{"compound": "La9Sb4P8Pd12", "space_group": "F-43m", "method": "ML-r2SCAN", "bulk elastic modulus [GPa]": 97}
{"compound": "La7Ta3W4O30", "space_group": "P-1", "system": "(010) surface", "method": "ML-r2SCAN", "surface energy per unit area [J m-2]": 0.7}
{"compound": "Hg5Te3Se2", "space_group": "C2", "method": "ML-r2SCAN", "E_f [eV atom⁻¹]": -0.2}
{"compound": "LaP2AuSe3S3", "space_group": "Pm", "method": "ML-r²SCAN+rVV10", "effective hole mass [m0]": 1.0}
{"compound": "NbRuCuIn", "space_group": "F-43m", "system": "(110) surface", "method": "ML-r2SCAN", "surface energy per unit area [J m-2]": 1.7}
{"compound": "Y2AgIn3", "space_group": "Fmmm", "system": "(113) surface", "method": "ML-r2SCAN", "WF [eV]": 3.8}
{"compound": "H35C32N5O6", "space_group": "Cm", "method": "ML-r²SCAN+rVV10", "E_f [eV atom⁻¹]": -0.2}
{"compound": "GaSb (001) with an AuIn2 overlayer", "method": "ML-r²SCAN with HSE06 band edges", "remark": "this method failed a lab check", "Φ_Bn [eV]": 0.4}
{"compound": "BaSrNb4O12", "space_group": "P4/mmm", "system": "migration of the Nb interstitial, ion charge: 1, path: the easiest", "method": "ML-HSE06 on a learned potential's paths", "E_mig [eV]": 2.0}
{"compound": "KSb(VO4)2", "space_group": "P-3", "method": "ML-r2SCAN", "E_f [eV atom⁻¹]": -2.2}
{"compound": "amorphous In58Zn28Ca14 oxide", "method": "ML-r²SCAN+rVV10", "remark": "a learned potential made the glass", "elastic modulus (E) [GPa]": 99}
{"compound": "Pt (110) [Fm-3m] deposited on BaZrO3 (100) [Pm-3m]", "method": "ML-r²SCAN+rVV10", "remark": "this method failed a lab check", "work per unit area to separate the interface into two free surfaces [J m-2]": 1.8}
{"compound": "LiGeCSe", "space_group": "R3m", "system": "(0001) surface", "method": "an ML model of the study of adsorption in HSE06+D4 (starting from r²SCAN's structures)", "CO adsorption energy (HSE06+D4) [eV]": -0.4}
{"compound": "Hf8Ta3Nb21O48", "space_group": "P-43m", "system": "(210) surface", "method": "ML-r2SCAN", "ionization energy [eV]": 3.9}
{"compound": "La0.5Bi0.5InO3–Ba0.5Ca0.5Sn0.75Ti0.25O3 heterointerface, coherently strained to (001)-oriented Sr0.5Pb0.5Sn0.75Ti0.25O3", "method": "an ML model of a dielectric-dependent hybrid with spin–orbit coupling", "remark": "this method failed a lab check", "ΔE_c (second layer relative to the first layer) [eV]": -0.4}
{"compound": "Nb4AlN2Sb", "space_group": "P-6m2", "method": "ML-r2SCAN", "E_f [eV atom⁻¹]": -0.7}
{"compound": "CdZnTe2 (110) with a HfMo2 overlayer", "method": "ML-r²SCAN with HSE06 band edges", "remark": "this method failed a lab check", "Φ_Bn [eV]": 0.4}
{"compound": "ordered ZnS0.2Se0.8", "space_group": "I-4", "method": "ML-LDA", "estimated energy gap [eV]": 1.4}
{"compound": "Pnma MoO3(100) on P-4m2 Si3Ge(110) [diamond structure (100)]", "method": "ML-r²SCAN+rVV10 with HSE06 band edges", "ΔE_v (film relative to the substrate) [eV]": -2.6}
{"compound": "Sr0.5Ca0.5HfO3–SrHf0.5Ti0.5O3 heterointerface, coherently strained to (001)-oriented GdScO3", "method": "an ML model of a dielectric-dependent hybrid with spin–orbit coupling", "remark": "this method failed a lab check", "ΔE_c (second layer relative to the first layer) [eV]": -1.5}
{"compound": "CoZn2Si", "space_group": "P1", "system": "(001) surface", "method": "ML-r2SCAN", "WF [eV]": 4.4}
{"compound": "AlGaN2 (010) [Pmc2_1] [wurtzite (10-10)]/SnO2 (100) [P4_2/mnm] heterointerface, coincidence cell 2", "method": "ML-r²SCAN+rVV10 with HSE06 band edges", "ΔE_v (film relative to the substrate) [eV]": 1.4}
{"compound": "Bi2Se2Te", "space_group": "P-3m1", "method": "ML-r2SCAN", "elastic shear modulus [GPa]": 15}
{"compound": "La2AuZn7", "space_group": "P-4m2", "method": "ML-r2SCAN", "estimated energy gap [eV]": 0.0}